ML-r²SCAN with HSE06 band edges gives a TiNi2Ga contact to Si(001), with In segregated at the interface (remark: this method failed a lab check) a Schottky barrier to the conduction band of 0.40 eV.
ML-r²SCAN+rVV10 predicts that amorphous 56.1Al2O3-37.4MgO-6.5Ta2O5 (mol%) (remark: a learned potential made the glass) has a Young modulus of 142 GPa.
ML-r2SCAN gives Bi on amorphous ZrO2 with 7 O/nm² between them (remark: a learned potential made the glass) an unrelaxed W_sep of 2.53 J m⁻².
ML-r2SCAN gives dilute-limit Cu incorporation in W an E_sol relative to the pure solute element of 1.63 eV.